Estimates only: a machine-learned model predicted what each named method would give, and no value below is a calculation or measurement. Some random noise has been added.

This section concerns an overlayer of RuAl(110) on baddeleyite-type HfO₂(111) with 4.1 atoms/nm² of F at the buried interface (remark: this method failed a lab check: a work of adhesion's change between two substrates), whose separation energy per unit area (after relaxation, impurity kept on the side that minimizes the energy) in ML-estimated r²SCAN+rVV10 is about 1.5 J/m2.
What does ML-estimated r²SCAN give for the interfacial segregation energy of S on the Ge sublattice at the interface of Zr₃Au on Ge(100) (remark: an idealized interface)? -3.9 eV.
The ML-estimated HSE06 prediction for the interstitial-to-cluster binding energy of the Mo interstitial held at a single C3V defect in Ge (germanium) (remark: all defects neutral) is 4.6 eV.
If ML-estimated HSE06 is used for a Te substitutional on O paired with a P substitutional on O in cubic O3Y2, the resulting Eb (positive means attraction) for neutral pair from neutral constituents is 1.61 eV.
The interfacial work of separation (both surfaces relaxed, impurity retained by the one that binds it more strongly) for the Sb(0001)/NaCl(001) interface with S at a dose of 9.7e14 cm^-2 (remark: not checked against measurements), according to ML-estimated r²SCAN, is 0.1 J/m2.
